Formula; Symmetry; Method; Shear elastic modulus [GPa]
Sr4NiCu3; Pmm2; ML-DFT-r2SCAN; 16.1
La2Pd4AuSi3; P-4m2; ML-DFT-r2SCAN; 31.5